Rh(001)/W5Si3-type W5Si3(101) stack by ML-r2SCAN+rVV10 (remark: this method failed a lab check) → ideal work of separation (W_sep) 5.34 J/m^2
Fe(110)/wolframite-type MgWO4(−111) stack by ML-r2SCAN+rVV10 (remark: this method failed a lab check) → ideal work of separation (W_sep) 1.44 J/m^2